Output of a DFT surrogate for materials that may not exist

Crystal, Symmetry, Case, Theory, Remark, "Formation energy of the defect with the Fermi level at mid-gap, under growth conditions that favour it [eV]"
Ca2 O7 V2, C2/c, manganese atom occupying a vanadium lattice site (Mn_V), "an ML model of the study of a defect (r2SCAN, against HSE06's band edges)", further charges may be stable, 1.50